Estimates, from a fitted model

Columns: ML-estimated average volume per atom [Å³]; ML-estimated thermal conductivity [W/mK]
PrBa4B3O10 15.57 1.41
ZrI2CO3F3 21.0 1.54
Fe5Ga3Ge2 13.41 6.6
H5Br2N 13.89 1.23
TaTmGe 20.0 9.3
Ni7CdO12 9.64 7.9
TiCo6Rh6 12.77 37.6
Cl4Cs2Fe 32.0 0.74
AgAs10 23.0 2.09
GdCu3O6H6Br3 13.04 2.03
Cd3Mn2Y6Se6O10 16.97 2.28
Mo4LuLi5O16 13.37 2.09
PC4S4N4I2F6 19.69 1.32
SnCo2Ho2 19.90 5.3
Er5Br8N (C2/m, monoclinic) 27.7 0.77
CoSb1.8P0.2 19.32 4.88